Compound  Theory  Remark  Ideal work of separation [J m-2]
InOCl (2L)  ML-r2SCAN+rVV10  this method failed a lab check  0.21
Re$_3$Se$_4$Cl (2L)  ML-r2SCAN+rVV10  this method failed a lab check  0.34